Surrogate-model predictions

When Cu2WS4(001) with a NaN3(01-12) overlayer is calculated with estimated r2SCAN+rVV10, the work of separation is 0.24 J/m². We ran estimated r2SCAN+rVV10 on Pt2B(0001) with a NbGa3(001) overlayer and found that its work of separation is 3.64 J/m². We ran estimated r2SCAN+rVV10 on ScNi2(100) with a Mg(10-11) overlayer and found that its work of separation is 2.53 J/m². When Ga-terminated Ti2GaC(0001) with a Ni(001) overlayer is calculated with estimated r2SCAN+rVV10 (remark: this method has passed no lab check, and failed one on pairs that react), the work of separation is 4.39 J/m². When GeAsSe(001) with a Ta2Se3(10-1) overlayer is calculated with estimated r2SCAN+rVV10 (remark: this method failed a lab check: work of separation), the work of separation is 0.28 J/m². We ran estimated r2SCAN+rVV10 on Bi4Se3(0001) with an YbIn(110) overlayer and found that its work of separation is 1.1 J/m². We ran estimated r2SCAN+rVV10 on Os(0001) on SnO2(100) (rutile structure) (remark: this method failed a lab check: a work of adhesion's change between two substrates) and found that its work of separation is 1.87 J/m². When Pm-3m Ni3Ge(110) on R-3c GaF3(10-14) is calculated with estimated r2SCAN+rVV10 (remark: this method failed a lab check: work of separation), the work of separation is 1.2 J/m². We ran estimated r2SCAN+rVV10 on FeNi3(100) with a Nb3Al2C(100) overlayer and found that its work of separation is 4.44 J/m². We ran estimated r2SCAN+rVV10 on monoclinic HfZrO4(10-2) [ferroelectric hafnia (210)] with a PdCoO2(0001) overlayer (remark: this method failed a lab check: work of separation) and found that its work of separation is 2.21 J/m². We ran estimated r2SCAN+rVV10 on PdGe(011) with a CuAu(001) overlayer and found that its work of separation is 2.66 J/m². When CdTe(111)B with a Ta(111) overlayer is calculated with estimated r2SCAN+rVV10 (remark: this method failed a lab check: work of separation), the work of separation is 2.43 J/m².